- monoclinic C<sub>3</sub>H<sub>8</sub>N<sub>10</sub>O<sub>4</sub> in P2<sub>1</sub>/c: ML-PBE0 (remark: without LO-TO splitting) maximum zone-center phonon frequency (no LO-TO splitting) 3336 cm⁻¹
- Sc4SeS5 in C2/m: ML-r2SCAN meta-GGA hole effective mass 0.85 m₀